The following values are all machine-learning estimates of the named functional's results, rather than calculations or measurements. Some random noise has been added.

Within ML-estimated r2SCAN, the relaxed work of adhesion for the interface between CuPd(110) and VN(001) (rock salt structure) containing 1.3e15 B atoms per square centimetre (remark: not checked against measurements) comes to about 1.6 J/m2.
Modelling the W(110)/Si-ended 312 MAX-type Ti3SiC2(0001) stack with O at 1/3 monolayer coverage between the layers (remark: not checked against measurements) with ML-estimated r2SCAN, one finds that the separation energy per unit area (after relaxation, impurity kept on the side that minimizes the energy) is about 2.7 J/m2.
The ML-estimated r2SCAN value of the relaxed work of separation (impurity left on the energetically preferred surface) for Pb(111)/Hf-ended HfB2(0001) (aluminium diboride structure) with 0.86 ML of O between film and substrate (remark: not checked against measurements) is 0.5 J/m².
The ML-estimated r2SCAN film-substrate work of separation (including relaxation, with the impurity remaining on the surface where it is more stable) for Si3N4(0001) (β-silicon nitride structure) coated with Sn(100), with a sheet density of 1.2e15 P atoms per cm² at the boundary (remark: not checked against measurements) is about 0.4 J/m2.
Modelling WB(110) (α-MoB structure) coated with NiAl(110), with 0.67 ML of H at the boundary (remark: not checked against measurements) with ML-estimated r2SCAN, one finds that the relaxed interfacial work of separation is about 1.7 J/m².
Result for Ag(111) on Ta-ended ε-TaN-type TaN(0001) with H at 2.1 atoms per nm² where the two meet (remark: this method has passed no lab check, and failed one on pairs that react), ML-estimated r2SCAN+rVV10 level, separation energy per unit area (after relaxation, impurity kept on the side that minimizes the energy): 2.9 J/m2.
For the separation energy per unit area (after relaxation, impurity kept on the side that minimizes the energy) of the Ag(111)/Ti-ended Mn5Si3-type Ti5Si3(0001) interface with Zr at a coverage of 0.86 ML (remark: not checked against measurements), ML-estimated r2SCAN yields 2.2 J/m².
The predicted impurity-modified work of separation for Ni(111) bonded to Al2O3(11-20) (corundum structure) with a sheet density of 8.4e14 Si atoms per cm² in between (remark: this method failed a lab check: a work of adhesion's change between two substrates), using ML-estimated r2SCAN+rVV10, is 1.6 J/m².
In the case of the interface between RuAl(110) and rock salt-type NaCl(110) containing 1.4e15 atoms/cm² of S (remark: not checked against measurements), the relaxed work of adhesion from ML-estimated r2SCAN is about 0.0 J/m2.
ML-estimated r2SCAN puts the relaxed interfacial work of separation for CuPd(110) on delafossite-type PdCoO2(01-12) with 7.7 F atoms per square nanometre where the two meet (remark: not checked against measurements) at 1.11 J/m2.
With exchange and correlation described by ML-estimated r2SCAN, the film-substrate work of separation (including relaxation, with the impurity remaining on the surface where it is more stable) for the Al3Sc(111)/WSi-ended W5Si3-type W5Si3(110) interface with 1.3e15 F atoms per square centimetre (remark: not checked against measurements) is 0.6 J/m2.
At the ML-estimated r2SCAN level, the relaxed interfacial work of separation for the Sn(100)/Nb-ended Nb2AlC(0001) (211 MAX structure) interface with Cl at a coverage of 1.10 ML (remark: not checked against measurements) is about 0.14 J/m2.
Modelling Au(001) in contact with V-ended VB2(0001) (aluminium diboride structure) across an interface containing C at a dose of 9.7e14 cm^-2 (remark: not checked against measurements) with ML-estimated r2SCAN, one finds that the work of separation (relaxed separated slabs minus the joined interface, per unit area, with the impurity on its preferred side) is 1.23 J/m2.
